ML estimates for possibly hypothetical materials (not calculations)

With ML-r²SCAN, we obtain for glassy Si-Ge-O-N (cation ratio Si:Ge = 59:41, N/(N+O) = 0.39) (remark: a learned potential made the glass) a static relative permittivity of 6.74.
Calculations on amorphous As68Al20Y12 oxide with ML-r²SCAN (remark: a learned potential made the glass) yield an estimated band gap including tail states of 3.58 eV.
Calculations on the (31-2) surface of Na2Ni3O7 (P-1) (from the bulk band edges) with ML-r2SCAN+rVV10 yield a VBM depth below vacuum of 5.74 eV.
With ML-r²SCAN, we obtain for a hexagonal CaS(10-12) slab (P6_3/mmc) (from the bulk band edges) a VBM depth below vacuum of 4.50 eV.